Properties predicted by machine learning for real and hypothetical materials (not first-principles results).

Compound	Symmetry	System	Theory	Remark	Result
Na4Y3NpS8	R-3m	-	ML-DFT-r2SCAN	-	E_form -2.1 eV atom⁻¹
Zr5CP3	P63/mcm	(0001) surface	ML-DFT-r2SCAN	-	workfunction 3.2 eV
NH4Br3	Cmcm	-	ML-r²SCAN+rVV10	-	E_form -0.4 eV atom⁻¹
Au5Sn in contact with ZnO(000-1)	-	-	ML-DFT-r2SCAN	-	interfacial energy σ 0.5 J m⁻²
ML MoSe2 in contact with Cd(0001)	-	-	ML-r²SCAN+rVV10	-	work of adhesion W_adh for rigid separation 0.5 J m⁻²
HfNbPt6	P4/mmm	-	ML-DFT-r2SCAN	-	E_form -0.8 eV atom⁻¹
FeBeRhO4	P4122	-	ML-DFT-HSE06	-	predicted band gap 2.6 eV
AgGaSe2	I-42d	-	an ML model of an optimally tuned hybrid with spin-orbit coupling	-	predicted band gap 1.7 eV
CdSiAs2	I-42d	Nd on As's site	ML-r²SCAN+rVV10 with HSE06 band edges	further charges may be stable; 4f levels left out	(-/0) level relative to the valence band maximum 1.0 eV
Sr2Zr7O16(10-11) surface	R-3	from the bulk band edges	ML-DFT-HSE06	-	ionization potential (IP) 7.3 eV
CaMgVO(SbO4)2	Pnma	-	ML-r²SCAN+U and HSE06	-	static dielectric constant κ 11
Co8IrRuPt10	C2/c	-	ML-DFT-PBEsol	-	shear modulus 116 GPa
In2SiTe	I-42d	neutral tellurium vacancy, Te-rich limit	ML-r²SCAN+rVV10	-	formation enthalpy 2.8 eV
CoTaC2(130) surface	Cmcm	-	ML-r²SCAN+rVV10	-	workfunction 4.6 eV
Cd3ZnSe4	P-43m	selenium on the zinc site	ML-DFT-HSE06	further charges may be stable	(0/+) level relative to the valence band maximum 0.5 eV
GeO(SeO3)	Pnma	-	ML-DFT-r2SCAN	-	r2SCAN-calculated ε_inf 3.6
Cr(110)/IrO2(100) interface	-	-	ML-r²SCAN+rVV10	this method failed a lab check	work of separation W_sep 4.6 J m⁻²
TiC in contact with AlN(000-1)	-	-	ML-DFT-r2SCAN	-	interfacial energy σ 1.1 J m⁻²
SrSnO3/BiScO3 heterojunction, (001) orientation, at the in-plane lattice constant of SrTiO3	-	-	an ML model of a dielectric-dependent hybrid + SOC	this method failed a lab check	valence-band offset (SrSnO3 minus BiScO3) -1.7 eV
HfSiO4	I41/amd	(112) surface	an ML model of the study of adsorption in HSE06+D4 (starting from r²SCAN's structures)	-	HSE06-D4 adsorption energy of H2O -1.3 eV
CaYAuSe3	P21/m	-	ML-DFT-r2SCAN	-	predicted band gap 0.2 eV
Ti	P63/mmc	dilute Sn impurity	ML-DFT-r2SCAN	-	heat of solution with respect to the pure elemental solute -1.1 eV
KScSeS	R3m	nitrogen substitutional on selenium	ML-DFT-HSE06	further charges may be stable	(-/0) level relative to the valence band maximum 0.3 eV
BaZnSi2As4	I-4	-	ML-DFT-r2SCAN	-	static dielectric constant κ 18
YScTe3	C2/c	scandium on the tellurium site, defect formation energy minimized over growth conditions	ML-r²SCAN+rVV10 with HSE06 band edges	further charges may be stable	E_form (E_F at midgap) 2.6 eV
La2PSe	R-3m	-	ML-DFT-r2SCAN	-	Drude plasma energy ħΩ_p 4.1 eV
Ra2PdO3	Immm	(121) surface, from the bulk band edges	ML-DFT-HSE06	-	ionization potential (IP) 4.0 eV
P42/mnm MgF2(100) on I-42d CuGaSe2(110)	-	-	ML-r²SCAN+rVV10 with HSE06 band edges	-	valence-band offset (MgF2 minus CuGaSe2) -6.2 eV
melt-quenched amorphous Ni52Y48	-	-	ML-DFT-r2SCAN	a learned potential made the glass; the modulus is about 15% above a fully relaxed glass's	Young's modulus (Y) 54 GPa
Nb2Se9	P-1	nitrogen substitutional on selenium	ML-DFT-HSE06	further charges may be stable	(0/+) level relative to the valence band maximum 0.4 eV
Sc3TaSr4(201) surface	Cmmm	-	ML-RPBE	-	adsorption energy of atomic nitrogen at the GGA-RPBE level -2.3 eV
Si2MnPd	P4/mmm	neutral silicon vacancy, Si-rich limit	ML-DFT-r2SCAN	-	formation enthalpy -0.1 eV